Estimated by a model fitted to DFT

ML-estimated r2SCAN+rVV10 predicts that Pm-3m MgAu(100) on P42/mnm RuO2(100) has a work per unit area to separate the interface into two free surfaces of 2.8 J/m^2.
ML-estimated r2SCAN+rVV10 predicts that a Pm-3m YPd3 (111)/I-42d SiO2 (001) junction (remark: this method failed a lab check: work of separation) has a work per unit area to separate the interface into two free surfaces of 2.3 J/m^2.
ML-estimated r2SCAN+rVV10 predicts that a Cmcm ScGe (111)/Fd-3m LaRh2 (100) junction has a work per unit area to separate the interface into two free surfaces of 2.9 J/m^2.
ML-estimated r2SCAN+rVV10 predicts that a Cc Cu2GeS3 (010)/Fm-3m Rb2SnCl6 (110) junction has a work per unit area to separate the interface into two free surfaces of 0.3 J/m^2.
ML-estimated r2SCAN+rVV10 predicts that the calcite-type MgCO3 (10−14)–Au (111) interface (remark: this method failed a lab check: a work of adhesion's change between two substrates) has a reversible work per unit area to separate the interface into two free surfaces of 0.4 J/m^2.
ML-estimated r2SCAN+rVV10 gives Pnnm FeP2(101) on P4/nmm PbClF(001) a work per unit area to separate the interface into two free surfaces of 0.7 J/m^2.
ML-estimated r2SCAN+rVV10 predicts that Fm-3m LaS(100) on Pnma LaAsTe(100) (remark: this method failed a lab check: work of separation) has a work per unit area to separate the interface into two free surfaces of 1.1 J/m^2.
ML-estimated r2SCAN+rVV10 gives RuAl(110) on TiB(210) (FeB structure) (remark: this method has passed no lab check, and failed one on pairs that react) a reversible work per unit area to separate the interface into two free surfaces of 4.6 J/m^2.
ML-estimated r2SCAN+rVV10 predicts that a Cmcm BaPd (010)/Fm-3m DyH2 (110) junction has a work per unit area to separate the interface into two free surfaces of 0.8 J/m^2.
ML-estimated r2SCAN+rVV10 predicts that a Fm-3m Ag (100)/P63/mmc Ti2GaN (10-11) junction has a work per unit area to separate the interface into two free surfaces of 2 J/m^2.
ML-estimated r2SCAN+rVV10 gives a P63/mmc Nb4AlC3 (0001)/Pnma IrSi (101) junction a work per unit area to separate the interface into two free surfaces of 4.5 J/m^2.
ML-estimated r2SCAN+rVV10 gives an I4/mmm In (101)/Ibam SiS2 (010) junction (remark: this method failed a lab check: work of separation) a work per unit area to separate the interface into two free surfaces of 0.2 J/m^2.
ML-estimated r2SCAN+rVV10 predicts that a P63mc Ru7B3 (10-10)/P-6m2 TaN (10-11) junction has a work per unit area to separate the interface into two free surfaces of 5 J/m^2.
ML-estimated r2SCAN+rVV10 gives the Fe2P-type Pd2Si (11−21)–Rh (001) interface (remark: this method has passed no lab check, and failed one on pairs that react) a reversible work per unit area to separate the interface into two free surfaces of 4 J/m^2.
ML-estimated r2SCAN+rVV10 gives a P63/mmc GaS (0001)/R-3 CrI3 (0001) junction a work per unit area to separate the interface into two free surfaces of 0.2 J/m^2.
ML-estimated r2SCAN+rVV10 predicts that the M′-fergusonite-type YTaO4 (010)–Au (111) interface (remark: this method failed a lab check: a work of adhesion's change between two substrates) has a reversible work per unit area to separate the interface into two free surfaces of 0.5 J/m^2.